Estimated by a model fitted to DFT

ML-estimated HSE06 gives Ta migration by the interstitial mechanism in ZnTe in F-43m (zinc-blende, charge +1) a migration barrier of 1.36 eV. ML-estimated HSE06 predicts that iron diffusing interstitially in tetragonal germanium(IV) oxide in P42/mnm (rutile, singly positive) has a migration barrier of 0.33 eV. surrogate r2SCAN predicts that titanium diffusing interstitially in germanium (net charge 0) has a migration barrier of 1.2 eV. surrogate r2SCAN predicts that nitrogen diffusing interstitially in tetragonal hafnium(IV) silicate in I41/amd (zircon-type, singly negative) has a migration barrier of 1.32 eV. ML-predicted r2SCAN predicts that zirconium diffusing interstitially in hexagonal carborundum in P63mc (4H, doubly positive) has a migration barrier of 2.36 eV. ML-estimated r2SCAN predicts that diffusion of the Al_Si-Vac_Si complex in cubic cobalt disilicide in Fm-3m (fluorite-type) has a migration barrier of 1.95 eV. ML-estimated r2SCAN predicts that molybdenum diffusing interstitially in indium monophosphide (singly positive) has a migration barrier of 1.01 eV. ML-r2SCAN gives S migration by the vacancy mechanism in Si2N2O in Cmc21 (orthorhombic, on N's site, paired with a vacancy of N, charge +4) a migration barrier of 3.4 eV.